Estimated by a model fitted to DFT

When Immm Ti3B4(001) on P63/mmc VP(10-10) is calculated with ML-r²SCAN+rVV10, the ideal work of separation (W$_{sep}$) is 3.05 J/m2.
When a bcc V(111)/hexagonal SrAg$_5$(10$\bar{1}$0) stack is calculated with ML-r²SCAN+rVV10, the ideal work of separation (W$_{sep}$) is 2.81 J/m2.
When a hexagonal MoS$_2$(0001)/orthorhombic Ca$_3$VN$_3$(100) stack is calculated with ML-r²SCAN+rVV10, the ideal work of separation (W$_{sep}$) is 0.77 J/m2.
When a rock-salt HoS(100)/tetragonal AgTcO$_4$(001) stack is calculated with ML-r²SCAN+rVV10 (remark: this method failed a lab check: work of separation), the ideal work of separation (W$_{sep}$) is 2.16 J/m2.
We ran ML-r²SCAN+rVV10 on Fm-3m Ir(111) on R3m ZrCl2(0001) (remark: this method failed a lab check: work of separation) and found that its ideal work of separation (W$_{sep}$) is 0.4 J/m2.
When Cmcm SrSn(010) on Pm-3m LuMg(111) is calculated with ML-r²SCAN+rVV10, the ideal work of separation (W$_{sep}$) is 1.23 J/m2.
We ran ML-r²SCAN+rVV10 on P6/mmm VB2(10-11) on P4/mmm CoPt(101) and found that its ideal work of separation (W$_{sep}$) is 3.59 J/m2.
We ran ML-r²SCAN+rVV10 on Fm-3m Ag(111) on P4/mbm Hf3Si2(100) and found that its ideal work of separation (W$_{sep}$) is 2.42 J/m2.
When Re(0001) on top of Al-terminated 312 MAX-structured Ti$_3$AlC$_2$(0001) is calculated with ML-r²SCAN+rVV10 (remark: this method has passed no lab check, and failed one on pairs that react), the separation work is 4.16 J/m2.
When a cubic TiC(100)/cubic CaTe(100) stack is calculated with ML-r²SCAN+rVV10 (remark: this method failed a lab check: work of separation), the ideal work of separation (W$_{sep}$) is 0.5 J/m2.
When a tetragonal Hf$_2$Si(101)/orthorhombic Ti$_9$Se$_2$(100) stack is calculated with ML-r²SCAN+rVV10, the ideal work of separation (W$_{sep}$) is 3.74 J/m2.
When a monoclinic Nb$_2$Se(100)/rhombohedral Ga$_2$O$_3$(10$\bar{1}$1) stack is calculated with ML-r²SCAN+rVV10 (remark: this method failed a lab check: work of separation), the ideal work of separation (W$_{sep}$) is 1.65 J/m2.